Formula	Space group	Method	Absorption cross section per unit volume of a small sphere in water from 700 to 1350 nm [μm²/μm³]
SrSi6	No. 63	ML-r²SCAN	6.37
Ti8N4Bi	No. 62	ML-r²SCAN	5.15
Hf4AlSi2O	P-6m2	ML-r²SCAN	5.43
LaPd6Al12	R-3m	ML-r²SCAN	4.00
MnPd7Te2	No. 139	ML-r²SCAN	4.75
Sr3Zn4Ge2	No. 12	ML-r²SCAN	5.61
Zr4CuZn2Al	R-3m	ML-r²SCAN	4.50
CaSi3	Fm-3m	ML-r²SCAN	3.67
Cu2Pt3Se8	No. 12	ML-r²SCAN	5.00
Ta3Ga	No. 223	ML-r²SCAN	4.62
HfSiAs	No. 129	ML-r²SCAN	7.44
Sr3FeCo3Ni2	Imma	ML-r²SCAN	5.71
Gd3Mg2Si3Pd4	No. 12	ML-r²SCAN	6.19
Y2RhGa3	No. 166	ML-r²SCAN	5.39
ScSn	No. 141	ML-r²SCAN	4.96
Ga2Ru12P7	No. 174	ML-r²SCAN	3.68